# Neural-network predictions

Formula  Space group  Case  Theory  Remark  Result
CaZn7S8  F-43m  -  ML-r²SCAN  -  hole effective mass m_h* 1.26 mₑ
monolayer BiOBr on As(0001)  -  -  ML-r2SCAN+rVV10  -  work of adhesion W_adh for rigid separation 0.24 J/m²
cubic ScAl3(100)/rhombohedral KYS2(10-11) stack, lattice match 3  -  -  ML-r2SCAN+rVV10  this method failed a lab check  work of separation 0.63 J/m²
Al3O2(O2)3  R-3m  -  ML-r2SCAN+U  -  E_form -1.96 eV per atom
Nb2AgS3F24  P-1  -  ML-HSE  -  high-frequency dielectric constant 2.22
Al2TeSe2(0001) surface  R-3m  -  ML-r²SCAN  -  specific surface energy 0.03 J/m²
Ba2FeN2F  Pnma  neutral Fe vacancy (V_{Fe}), Fe-rich  ML-r²SCAN  -  formation energy 2.53 eV
BiIn2O3Cl3  P21/c  (001) surface  ML-r²SCAN  -  specific surface energy 0.13 J/m²
Mg2TiC(10-12) surface  P6_3/mmc  -  ML-GGA-PBEsol  -  specific surface energy 1.32 J/m²
RbNaPbTiO4  R3  -  ML-r²SCAN  -  hole effective mass m_h* 4.1 mₑ
YAg3B  Pm-3m  neutral Y vacancy (V_{Y}), Y-rich  ML-r²SCAN  -  formation energy 2.83 eV
Cu2ZnSiS4  Pmn2_1  evaluated at temperature T = 300 K  ML-r²SCAN  -  monoisotopic lattice thermal conductivity 7.2 W/(m K)
Rb3VB3OF15  I4mm  -  ML-r²SCAN  -  high-frequency dielectric constant 1.95
B2O3-In2O3-MgO glass (molar ratio 52.2:21.7:26.1)  -  -  ML-r²SCAN  a learned potential made the glass  static dielectric constant ε_0 7.9
Sm14Ti12O45  P1  -  ML-r2SCANh  -  high-frequency dielectric constant 4.82
Sr2CuNi2GaTe2O12(010) surface  P-1  -  ML-r2SCAN+U  -  VBM depth below vacuum 4.33 eV
KCl(110)–CuAu(101) interface  -  -  ML-r2SCAN+rVV10 with HSE06 band edges  -  φ_Bn 2.98 eV
GaAs0.75Sb0.25/In0.3125Al0.6875As heterostructure, pseudomorphic on InP(001)  -  -  ML-HSE06+SOC  this method failed a lab check  conduction band offset E_c(second layer) − E_c(first layer) 0.51 eV
MgLa3GeN2(021) surface  Cmcm  -  ML-r²SCAN  -  WF 2.41 eV
In0.5625Ga0.4375As0.5Sb0.5/InP0.5625Sb0.4375 heterostructure, pseudomorphic on AlSb(001)  -  -  ML-HSE06+SOC  this method failed a lab check  conduction band offset E_c(second layer) − E_c(first layer) 0.14 eV
rutile-type TiO2(101)–Cu3Au(111) interface  -  -  ML-r2SCAN+rVV10 with HSE06 band edges  -  φ_Bn 0.44 eV
Ca6Ga2Se  Fm-3m  migration of the Se interstitial, path: the easiest  ML-r2SCAN on a learned potential's paths  -  migration energy 0.93 eV
MgS/In0.125Ga0.875As heterostructure, pseudomorphic on GaAs0.3125P0.6875(001)  -  -  ML-HSE06+SOC  this method failed a lab check  conduction band offset E_c(second layer) − E_c(first layer) -0.51 eV
AlP0.25Sb0.75/Zn0.875Mg0.125S heterostructure, pseudomorphic on GaSb(001)  -  -  ML-HSE06+SOC  this method failed a lab check  valence band offset E_v(first layer) − E_v(second layer) 1.19 eV